At the ML-r2SCANh level, Lu<sub>2</sub>Sc<sub>2</sub>O<sub>6</sub>H<sub>2</sub>Se in R-3m, No. 166 shows a static dielectric constant ε<sub>0</sub> of 16.3. According to ML-r2SCAN and r2SCAN+rVV10, TiSi3C2N8 in P21 has a static dielectric constant ε<sub>0</sub> of 8.6. At the ML-DFT (r2SCAN) level, Zn<sub>2</sub>GeO<sub>9</sub>P<sub>2</sub> in Cc, No. 9 shows a static dielectric constant ε<sub>0</sub> of 8.1. According to ML-DFT (r2SCAN), Ba<sub>12</sub>Cl<sub>5</sub>F<sub>19</sub> in P-62m, No. 189 has a static dielectric constant ε<sub>0</sub> of 9.6. According to ML-DFT (r2SCAN), VMg<sub>2</sub>BiO<sub>6</sub> in Pnma, No. 62 has a static dielectric constant ε<sub>0</sub> of 12.0. At the ML-r2SCAN0 level, Sr<sub>2</sub>MnLiO<sub>6</sub> in P2/m, No. 10 shows a static dielectric constant ε<sub>0</sub> of 23.9. According to ML-HSEsol, SrMg<sub>3</sub>Se<sub>4</sub> in R-3m, No. 166 has a static dielectric constant ε<sub>0</sub> of 17.3. At the ML-DFT (r2SCAN) level, AuCaF<sub>5</sub> in P-1, No. 2 shows a static dielectric constant ε<sub>0</sub> of 4.84. At the ML-r2SCAN and HSE06 level, Zr<sub>2</sub>ThGeO<sub>8</sub> in C2, No. 5 shows a static dielectric constant ε<sub>0</sub> of 24.4. According to ML-r2SCAN and HSE06, ZrFeBr<sub>7</sub> in Pc, No. 7 has a static dielectric constant ε<sub>0</sub> of 6.38. According to ML-r2SCAN+rVV10 and PBEsol+U, ZnBiBTe4 in P2/c has a static dielectric constant ε<sub>0</sub> of 26.5. At the ML-DFT (r2SCAN) level, La4Cu3MoO12 in P21/m shows a static dielectric constant ε<sub>0</sub> of 27.8. According to ML-DFT (r2SCAN), Sr2HfZrO6 in P21/c has a static dielectric constant ε<sub>0</sub> of 31.1. At the ML-r2SCAN+rVV10 level, Tl2SrBr4 in C2/m shows a static dielectric constant ε<sub>0</sub> of 11.0. According to ML-DFT (r2SCAN), Ga3O4Cl in P2/c has a static dielectric constant ε<sub>0</sub> of 10.5. According to ML-DFT (r2SCAN), Na8GeO3N2 in P-43n has a static dielectric constant ε<sub>0</sub> of 8.3. At the ML-DFT (r2SCAN) level, TiCsBO<sub>4</sub> in P6<sub>3</sub>mc, No. 186 shows a static dielectric constant ε<sub>0</sub> of 8.4. According to ML-DFT (r2SCAN), CoGa3(BO3)4 in R-3 has a static dielectric constant ε<sub>0</sub> of 9.7. At the ML-DFT (r2SCAN) level, LaNbCuNO4 in P21/c shows a static dielectric constant ε<sub>0</sub> of 25.3. According to ML-r2SCAN+U, with HSE06's ε∞, V<sub>3</sub>Ba<sub>2</sub>O<sub>9</sub> in Cc, No. 9 has a static dielectric constant ε<sub>0</sub> of 14.1. At the ML-r2SCAN+U and HSE06 level, Y2Be2MnSi2O10 in P21/c shows a static dielectric constant ε<sub>0</sub> of 10.7. At the ML-r2SCAN and HSE06 level, AuKO<sub>2</sub> in Cmcm, No. 63 shows a static dielectric constant ε<sub>0</sub> of 6.06. According to ML-DFT (r2SCAN), AlZnCdAsSe<sub>2</sub> in P2, No. 3 has a static dielectric constant ε<sub>0</sub> of 10.2. At the ML-DFT (r2SCAN) level, H<sub>43</sub>C<sub>27</sub>NO<sub>5</sub> in Immm, No. 71 shows a static dielectric constant ε<sub>0</sub> of 3.62.